Surrogate-model predictions

surrogate HSE06 hybrid DFT gives the complex formed by a lutetium substitutional on hafnium and a niobium substitutional on hafnium in polar orthorhombic hafnium(IV) oxide (Pca2$_1$, no. 29) an E$_{bind}$ ((Lu$_{Hf}$–Nb$_{Hf}$)$^{5-}$ formed from Lu$_{Hf}^{1-}$ + Nb$_{Hf}^{4-}$, positive if bound) of -0.42 eV.
ML-estimated HSE06 hybrid DFT gives the complex formed by lithium in an interstitial position and manganese in an interstitial position in BN (boron nitride) (F$\bar{4}$3m, no. 216) an E$_{bind}$ ((Li$_{i}$–Mn$_{i}$)$^{0}$ formed from Li$_{i}^{1+}$ + Mn$_{i}^{1-}$, positive if bound) of 2.05 eV.
estimated HSE06 hybrid DFT predicts that the complex formed by chlorine in an interstitial position and oxygen in an interstitial position in wurtzite aluminium nitride (P6$_3$mc, no. 186) has an E$_{bind}$ ((Cl$_{i}$–O$_{i}$)$^{1+}$ formed from Cl$_{i}^{1+}$ + O$_{i}^{0}$, positive if bound) of 0.93 eV.
ML-estimated HSE06 hybrid DFT predicts that Hf on Sn's site next to interstitial K in α-SnO (P4/nmm) has an E$_{bind}$ (neutral pair from neutral constituents, positive if bound) of 0.08 eV.